# Estimates from a network trained on simulations for possibly hypothetical materials (not simulated directly)

At the ML-r²SCAN+rVV10 level, H10Mn3N8O10Pd8 [P21/c] shows a bulk modulus of 79 GPa. At the ML-r²SCAN level, ZnCoSn3 [C2/m] shows a predicted band gap of 0.00 eV. At the ML-HSE06 + SOC level, the junction between Ge and InxAl1−xAs (x = 0.25) (substrate: InP(001)) (remark: this method failed a lab check) shows an electron barrier from the first layer into the second of 0.58 eV. According to ML-HSE06 + SOC, the junction between AlxGa1−xP (x = 0.6875) and Ge (substrate: In0.4375Ga0.5625As(110)) (remark: this method failed a lab check) has a hole barrier from the first layer into the second of -1.23 eV. At the ML-r²SCAN+U and HSE06 level, O6PdPt2Zn [I4/m] shows a static permittivity of 12.2. According to ML-r²SCAN+rVV10, CdMg3Sb4 [P21] has a hole mass of 0.53 m_e. At the ML-r²SCAN level, CoFe2Te3 [Imm2] (at 300 K) shows an isotopically pure lattice thermal conductivity of 6.9 W/(m K). According to ML-r²SCAN+rVV10, Ag3InSe4Zr [P-43m] has a predicted band gap of 1.72 eV. At the ML-HSE level, CuO8TmW2 [P-1] (remark: 4f levels left out) shows a predicted band gap of 2.48 eV. According to ML-r²SCAN, the (101) face of Mn3O8Pb [P-1] (from the bulk band edges) has an ionization potential of 7.10 eV. At the ML-r²SCAN+rVV10 level, monolayer PtSe2 on VN(100) shows a unrelaxed work of separation of 0.81 J/m². At the ML-r²SCAN+rVV10 level, amorphous Mo53Ba47 oxide (remark: a learned potential made the glass) shows a formation energy of -2.76 eV/atom. According to ML-HSE06 + SOC, the junction between Si1−xGex (x = 0.90625) and Si1−xSnx (x = 0.125) (substrate: AlP(110)) (remark: this method failed a lab check) has an electron barrier from the first layer into the second of -0.41 eV. At the ML-r²SCAN level, Tl3Hf on amorphous SiO2 (remark: a learned potential made the glass; this method failed a lab check) shows an effective work function of 3.81 eV. According to ML-HSE06 on a learned potential's paths, Sr diffusing interstitially in Cd3O44SrTa16 [R-3m] (ion charge: 2, path: the easiest) has a migration barrier of 3.40 eV. At the ML-r²SCAN with hybrid band edges level, amorphous In0.7Ga0.3O1.09N0.27 on 4H-SiC (remark: a learned potential made the glass; this method failed a lab check) shows an electron barrier of -1.85 eV.